To the reader: each result here is what a machine-learned model estimates the named functional would give, not a calculation or measurement. Some random noise has been added.

ML-estimated r2SCAN puts the interface segregation energy for one Ti atom in an interstitial position at the junction of NbS (relaxed from COD 1539266) and Si(001) (remark: an idealized interface) at about -2.0 eV.
For the relaxed work of separation of the Cr(110)-on-Si2N2O(010) (sinoite structure) interface carrying O at an areal density of 8.1 nm^-2 (remark: not checked against measurements), ML-estimated r2SCAN yields 1.60 J/m2.
For Pt(111) deposited over 9.0 atoms of C per square nanometre on B-ended TiB2(0001) (aluminium diboride structure) (remark: this method has passed no lab check, and failed one on pairs that react), the ML-estimated r2SCAN+rVV10 work of separation (relaxed, with the impurity staying on whichever surface gives the lower energy) is 3.4 J/m².
In ML-estimated HSE06, the pair binding energy (neutral charge states, negative if unbound) associated with the first-neighbour pair formed by a single Ge atom replacing Zn and a single Sb atom replacing Te in ZnTe is about 2.43 eV.
For SiGe, ordered as zinc blende (the real alloy is random) containing an extra Ru atom between lattice sites and one Al atom in an interstitial position as nearest neighbours, we find the ML-estimated HSE06 binding energy (drop in energy from two distant neutral defects to one neutral pair) to be 1.5 eV.
The ML-estimated HSE06 result for the defect-defect binding energy of a defect pair in SiGe, ordered as zinc blende (the real alloy is random) with Sc at a site normally held by Ge next to the Al interstitial (remark: all defects neutral) is 3.5 eV.
For reference, the ML-estimated r2SCAN energy of segregation (dopant at the optimal interface site minus dopant in the semiconductor) for N substituting for Si sitting between the V3Si film and the Si(110) surface (remark: an idealized interface) is about -1.3 eV.
In the ML-estimated r2SCAN description of an interface holding 4.5 F atoms per square nanometre between Cu(001) and ζ-Fe2N-type V2C(111) (remark: not checked against measurements), the relaxed work of separation (cost per unit area of detaching the film, with the impurity on the more favourable face) is 0.9 J/m2.
For Ir(001) on ruthenium diboride-type RuB2(110) with 0.83 ML of S where the two meet (remark: this method has passed no lab check, and failed one on pairs that react), we find the ML-estimated r2SCAN+rVV10 work of adhesion (energy per area to part the interface into relaxed surfaces, leaving the impurity where the energy is lower) to be about 1.2 J/m2.
For substitutional S at the interface of amorphous HfO1.22N0.52 on SiGe(001) (remark: an idealized interface; a learned potential made the glass), we find the ML-estimated r2SCAN segregation energy (best interface site versus semiconductor bulk, negative values favour pile-up) to be -2.07 eV.
At the ML-estimated HSE06 level, the pair dissociation energy (energy needed to split the neutral pair into isolated neutral defects) for a single Pt interstitial and Ba at a site normally held by Sc in adjacent positions in the Sc2O3 lattice is 4.6 eV.
For the nearest-neighbour pair of Y occupying one Si site and As on the Si sublattice in Si (Fd-3m), the neutral complex binding energy at the ML-estimated HSE06 level of theory is 1.9 eV.
